ML estimates for real and hypothetical materials

## Ag3Sb3Ir2Pd [P6/mmm]
ML-r²SCAN results
R at the reflectance dip: 42.7 %

## NaTi2Cl6 [P1, triclinic]
ML-r2SCAN+U+rVV10 results
volume: 24.3 Å³ per atom

## Sc3Zr3Al2 [Pmmm, orthorhombic]
ML-r²SCAN results
percentage of solar radiation absorbed by an opaque slab: 39.4 %

## Tl2Ir2S7 [Fd-3m, cubic], neutral V_S defect
ML-r²SCAN results
vacancy-induced change in total magnetic moment: -0.006 μ_B

## amorphous Hf0.73Al0.23Zr0.04OxNy (N/(N+O) = 0.29)
ML-r2SCAN with HSE06's shift results
remark: a learned potential made the glass; this method failed a lab check
n at 633 nm: 2.239

## Pr4Y4GaSn2 [C2/m, monoclinic]
ML-r²SCAN results
crystallographic density D_x: 5.96 g cm⁻³

## CsPbScCl6 [P312, trigonal]
ML-r2SCAN+rVV10 results
basal-plane hole effective mass: 13.6 m0

## SrV2Pt2 [I4/mmm]
ML-r²SCAN results
elastic stiffness C33: 159 GPa

## potassium manganese fluoride [Pm-3m, cubic]
ML-r2SCAN+U results
largest frequency gap in the phonon band structure: 48 1/cm

## Ti2PdCu2 [P4/nmm, tetragonal]
ML-r²SCAN results
N(E_F) with SOC: 0.438 per eV per atom

## BaInCl3 [R3]
ML-r2SCAN+rVV10 results
valence-band separation E_v1 − E_v2: 0.780 eV

## Zn2S2Se6 [R3, rhombohedral], at 300 K
ML-r2SCAN+rVV10 results
median relaxation time of heat-carrying phonons: 7.2 ps